Estimated by a model fitted to DFT

Q: What does ML-estimated r2SCAN+rVV10 give for NbSb2(001)/Ag(110)?
A: The ideal work of separation is 1.89 J m-2.

Task: estimate the ML-estimated r2SCAN+rVV10 result for Hf(0001) on NbB(010) (CrB structure) (remark: this method has passed no lab check, and failed one on pairs that react).
Answer: ideal work of separation 4.27 J m-2

Q: What does ML-estimated r2SCAN+rVV10 give for ScB12(110)/ZrSiS(001)?
A: The ideal work of separation is 1.36 J m-2.

Task: estimate the ML-estimated r2SCAN+rVV10 result for P4/mbm YB4(100) on F-43m GaAs(111)A (remark: this method failed a lab check: work of separation).
Answer: ideal work of separation 2.24 J m-2

Q: What does ML-estimated r2SCAN+rVV10 give for Ia-3 Mg3P2(110) on F-43m NbFeSb(110)?
A: The ideal work of separation is 2.21 J m-2.

Task: estimate the ML-estimated r2SCAN+rVV10 result for TaAs(001)/rhombohedral GeTe(11-20) (remark: this method failed a lab check: work of separation).
Answer: ideal work of separation 2.67 J m-2

Task: estimate the ML-estimated r2SCAN+rVV10 result for InGaP2(100) [zincblende (110)]/RuAl2(001).
Answer: ideal work of separation 1.76 J m-2

Q: What does ML-estimated r2SCAN+rVV10 give for R3m GeTe(11-20) on P212121 BaSiO3(001)?
A: The ideal work of separation is 0.45 J m-2.

Task: estimate the ML-estimated r2SCAN+rVV10 result for Cmcm CaAg(010) on P63/mmc CrSb(0001).
Answer: ideal work of separation 1.69 J m-2

Q: What does ML-estimated r2SCAN+rVV10 give for PrB6(111)/MgMoN2(0001) (remark: this method failed a lab check: work of separation)?
A: The ideal work of separation is 1.88 J m-2.

Q: What does ML-estimated r2SCAN+rVV10 give for Fm-3m Co2MnSi(111) on P63/mmc WSe2(0001) (remark: this method failed a lab check: work of separation)?
A: The ideal work of separation is 1.08 J m-2.

Task: estimate the ML-estimated r2SCAN+rVV10 result for Fe3Si(100)/CoGe2(111).
Answer: ideal work of separation 3.89 J m-2